Estimated by a model fitted to DFT

1. W(100) (Im3̄m) deposited on RbI(110) (Fm3̄m): ML-predicted r²SCAN+rVV10 (remark: this method failed a lab check: work of separation) interface separation energy 0.65 J/m^2
2. TiGa₃(001) (I4/mmm) deposited on Cu(100) (Fm3̄m): ML-predicted r²SCAN+rVV10 interface separation energy 2.95 J/m^2
3. RuSi(110) (P2₁3) deposited on TlCl(110) (Pm3̄m): ML-predicted r²SCAN+rVV10 interface separation energy 0.72 J/m^2
4. Cmcm Hf3AlN(021) on P63/mmc AlTi4N3(0001): ML-predicted r²SCAN+rVV10 interface separation energy 4.1 J/m^2
5. TiSi₂(010) (Fddd) deposited on NiS(101̄1) (R3m): ML-predicted r²SCAN+rVV10 interface separation energy 2.49 J/m^2
6. Cu₃TaSe₄(100) (P4̄3m) deposited on Sb₂S₃(101) (Pnma): ML-predicted r²SCAN+rVV10 interface separation energy 0.52 J/m^2
7. Ag(111) (Fm3̄m) deposited on IrGe(001) (Pnma): ML-predicted r²SCAN+rVV10 interface separation energy 2.05 J/m^2
8. Ru(0001)/Sn-terminated SrSnO₃(010): ML-predicted r²SCAN+rVV10 (remark: this method failed a lab check: a work of adhesion's change between two substrates) work of interfacial separation per unit area 2.29 J/m^2